Estimates, from a fitted model

Columns: ML-estimated formation enthalpy [eV atom⁻¹]; ML-estimated volume per atom V₀ [Å^3]
Ba₂CeO₄ is -3.36, 18.40
PPrS is -1.78, 22.0
NaRu3O5 (P21/c) is -1.24, 10.66
FeZr is -0.19, 16.30
AlGe₁₃Y₃ is -0.39, 19.66
GaAgMo2O8 is -1.78, 14.00
K2Na6Te3MoO13 is -1.79, 16.08
Bi₂Nd₆O₉Se₃ is -2.82, 18.49
Cl₂H₈O₄Sr is -1.41, 11.59
O₉P₃Tb is -2.86, 13.64
Li₂Na₂O₅S is -2.17, 11.36
AgH (silver hydride) is 0.19, 11.25
SmBrO4 is -1.52, 15.15
Y5Se3 is -1.56, 25.4
Cl₆GdNaRb₂ is -2.43, 29.9
CsO₂Y is -2.98, 18.43
BaBi₂MgO₅ is -2.05, 16.28
Al₂Ca₃Ge₃ is -0.57, 23.4
ScH₃ (scandium trihydride) is -0.52, 7.72
F₁₄Ga₂HK₇ is -2.98, 15.61
AlLu is -0.45, 22.3
Cu₂S₅Sb₂ is -0.30, 21.0
CdNNaO₄ (Pna2₁, #33) is -1.04, 12.91
ScClO is -3.34, 17.89